monoclinic Y2C3Sb (P2_1/c), interchange of one C atom and one Sb atom, charge: 0
functional: ML-r2SCAN
swap energy ΔE_swap for two nearby atoms: 4.58 eV

orthorhombic In2AlN3 (Cmc2_1), (010) surface plane
functional: ML-r2SCAN
VBM depth below vacuum: 5.39 eV

triclinic CoSO3 (P-1), (001) surface plane, from the bulk band edges
functional: ML-r2SCAN
VBM depth below vacuum: 6.50 eV

hexagonal Zr5ZnHf3 (P6_3/mcm)
functional: ML-r2SCAN, quasi-harmonic to first order
average linear CTE at 300 K (r2SCAN): 7.8 ppm/K

tetragonal MnVPd (P4/nmm)
functional: ML-r2SCAN
ΔH_f: -0.28 eV atom⁻¹

cubic ZrTa2In5C3O6 (Pm-3m)
functional: ML-r2SCAN
resistivity ρ at 300 K: 47 micro-ohm cm

monoclinic Pd8AgRh2 (C2/m), (112) surface plane
functional: ML-r2SCAN
work function: 5.04 eV

CaGe4O9 (P321)
functional: ML-r2SCAN
shear modulus: 40.3 GPa